Rough figures, taken from calculations and perturbed at random.

Entry for V_Ga-H_i in β-gallia (#12) (remark: v_Ga–H_i can rearrange into a lower defect; v_Ga can rearrange into a lower defect): approximate HSE06 pairing energy (neutral defects, positive means attraction) = 4.18 eV.
Within the approximate HSE06 approximation, the pairing energy (neutral defects, positive means attraction) for Cl on C's site next to Ti on Si's site in 4H-SiC (P63mc) takes the value about 1.29 eV.
Note on As_Si-C_Si in silicon: pairing energy (neutral defects, positive means attraction) with approximate HSE06 is -0.16 eV.
For the pairing energy (neutral defects, positive means attraction) of Y_Hf-V_O in zircon-type hafnium orthosilicate, approximate HSE06 yields about 3.38 eV.
Method: approximate HSE06; property: pairing energy (neutral defects, positive means attraction); structure: Li_Al-Li_Al in aluminum nitride (remark: the host may rearrange around Li_Al–Li_Al(0); Li_Al–Li_Al can rearrange into a lower defect); value: 1.03 eV.
Using approximate HSE06, we find that the pairing energy (neutral defects, positive means attraction) for Zn_In-Zr_In in bixbyite indium sesquioxide is 2.0 eV.
For the pairing energy (neutral defects, positive means attraction) of P_S-Re_Mo in 2H-molybdenum(IV) sulfide (remark: the donor level of Re_Mo is probably too deep), approximate HSE06 yields 2.0 eV.
The approximate HSE06 functional places the pairing energy (neutral defects, positive means attraction) for P on Si's site next to Sc on Si's site in 4H-SiC (P63mc) at about 3.11 eV.
Approximate HSE06 pairing energy (neutral defects, positive means attraction) for Ga_Si-Co_i in silicon: 1.73 eV.
Approximate HSE06 pairing energy (neutral defects, positive means attraction) for Ca_La-Mg_Al in rhombohedral lanthanum aluminum oxide: about 0.54 eV.
Our approximate HSE06 estimate of the pairing energy (neutral defects, positive means attraction) for O_P-H_i in gallium(III) phosphide is about 2.5 eV.
Q: What is the approximate HSE06 pairing energy (neutral defects, positive means attraction) for C_Si-Ni_i in silicon? A: about 0.82 eV.
The approximate HSE06 result for the pairing energy (neutral defects, positive means attraction) of C_i-F_i in 4H-silicon carbide (remark: the host may rearrange around C_i–F_i(0)) is 3.0 eV.
Our approximate HSE06 estimate of the pairing energy (neutral defects, positive means attraction) for C_N-V_N in β-silicon nitride (#176) is about 1.82 eV.
The short answer is that the approximate HSE06 pairing energy (neutral defects, positive means attraction) for Cl_O-In_Ga in beta-gallia (#12) is about -0.29 eV.
